{"compound": "bilayer InGeTe", "method": "ML-r²SCAN+rVV10", "remark": "this method failed a lab check", "energy per unit area required to separate the layers [J/m²]": 0.253}
{"compound": "double-layer OsOBr2", "method": "ML-r²SCAN+rVV10", "remark": "this method failed a lab check", "energy per unit area required to separate the layers [J/m²]": 0.284}
{"compound": "bilayer NiBr2", "method": "ML-r²SCAN+rVV10", "remark": "this method failed a lab check", "energy per unit area required to separate the layers [J/m²]": 0.220}
{"compound": "double-layer CoAsS3", "method": "ML-r²SCAN+rVV10", "remark": "this method failed a lab check", "energy per unit area required to separate the layers [J/m²]": 0.347}
{"compound": "double-layer NaNbCl6", "method": "ML-r²SCAN+rVV10", "remark": "this method failed a lab check", "energy per unit area required to separate the layers [J/m²]": 0.219}
{"compound": "double-layer Os2AsSe2", "method": "ML-r²SCAN+rVV10", "remark": "this method failed a lab check", "energy per unit area required to separate the layers [J/m²]": 0.470}
{"compound": "bilayer La2Se3", "method": "ML-r²SCAN+rVV10", "remark": "this method failed a lab check", "energy per unit area required to separate the layers [J/m²]": 0.313}
{"compound": "double-layer LuHCl", "method": "ML-r²SCAN+rVV10", "remark": "this method failed a lab check", "energy per unit area required to separate the layers [J/m²]": 0.236}
{"compound": "double-layer NbO2I", "method": "ML-r²SCAN+rVV10", "remark": "this method failed a lab check", "energy per unit area required to separate the layers [J/m²]": 0.267}
{"compound": "bilayer TaCoTe4", "method": "ML-r²SCAN+rVV10", "remark": "this method failed a lab check", "energy per unit area required to separate the layers [J/m²]": 0.357}
{"compound": "bilayer TaSe2", "method": "ML-r²SCAN+rVV10", "remark": "this method failed a lab check", "energy per unit area required to separate the layers [J/m²]": 0.359}
{"compound": "double-layer FeTe3", "method": "ML-r²SCAN+rVV10", "remark": "this method failed a lab check", "energy per unit area required to separate the layers [J/m²]": 0.406}
{"compound": "double-layer CaBi2(H2O)2", "method": "ML-r²SCAN+rVV10", "remark": "this method failed a lab check", "energy per unit area required to separate the layers [J/m²]": 0.383}
{"compound": "double-layer SiTe2", "method": "ML-r²SCAN+rVV10", "remark": "this method failed a lab check", "energy per unit area required to separate the layers [J/m²]": 0.296}
{"compound": "double-layer CaI2O6", "method": "ML-r²SCAN+rVV10", "remark": "this method failed a lab check", "energy per unit area required to separate the layers [J/m²]": 0.658}
{"compound": "double-layer W2NiCl10", "method": "ML-r²SCAN+rVV10", "remark": "this method failed a lab check", "energy per unit area required to separate the layers [J/m²]": 0.218}
{"compound": "bilayer PdC4N2H8O4", "method": "ML-r²SCAN+rVV10", "remark": "this method failed a lab check", "energy per unit area required to separate the layers [J/m²]": 0.399}
{"compound": "bilayer Ca2CuO2I2", "method": "ML-r²SCAN+rVV10", "remark": "this method failed a lab check", "energy per unit area required to separate the layers [J/m²]": 0.254}
{"compound": "double-layer ZnAl2S4", "method": "ML-r²SCAN+rVV10", "remark": "this method failed a lab check", "energy per unit area required to separate the layers [J/m²]": 0.449}
{"compound": "double-layer NaTbI4", "method": "ML-r²SCAN+rVV10", "remark": "this method failed a lab check", "energy per unit area required to separate the layers [J/m²]": 0.193}
{"compound": "double-layer GeBi2Se4", "method": "ML-r²SCAN+rVV10", "remark": "this method failed a lab check", "energy per unit area required to separate the layers [J/m²]": 0.302}
{"compound": "double-layer PbO", "method": "ML-r²SCAN+rVV10", "remark": "this method failed a lab check", "energy per unit area required to separate the layers [J/m²]": 0.352}
{"compound": "bilayer CrSeCl", "method": "ML-r²SCAN+rVV10", "remark": "this method failed a lab check", "energy per unit area required to separate the layers [J/m²]": 0.241}
{"compound": "bilayer HgCdAsBr", "method": "ML-r²SCAN+rVV10", "remark": "this method failed a lab check", "energy per unit area required to separate the layers [J/m²]": 0.356}
{"compound": "double-layer SrTeO3", "method": "ML-r²SCAN+rVV10", "remark": "this method failed a lab check", "energy per unit area required to separate the layers [J/m²]": 0.360}
{"compound": "double-layer Ga2SeO6", "method": "ML-r²SCAN+rVV10", "remark": "this method failed a lab check", "energy per unit area required to separate the layers [J/m²]": 0.458}
{"compound": "As2S3 bilayer (space group No. 2)", "method": "ML-r²SCAN+rVV10", "remark": "this method failed a lab check", "energy per unit area required to separate the layers [J/m²]": 0.261}
{"compound": "bilayer CrI2O6", "method": "ML-r²SCAN+rVV10", "remark": "this method failed a lab check", "energy per unit area required to separate the layers [J/m²]": 0.719}
{"compound": "double-layer Zr5As2Te4", "method": "ML-r²SCAN+rVV10", "remark": "this method failed a lab check", "energy per unit area required to separate the layers [J/m²]": 0.382}
{"compound": "double-layer Nb2S3", "method": "ML-r²SCAN+rVV10", "remark": "this method failed a lab check", "energy per unit area required to separate the layers [J/m²]": 0.379}
{"compound": "double-layer BaAs2Te4", "method": "ML-r²SCAN+rVV10", "remark": "this method failed a lab check", "energy per unit area required to separate the layers [J/m²]": 0.333}
{"compound": "bilayer CaAs2Se4", "method": "ML-r²SCAN+rVV10", "remark": "this method failed a lab check", "energy per unit area required to separate the layers [J/m²]": 0.304}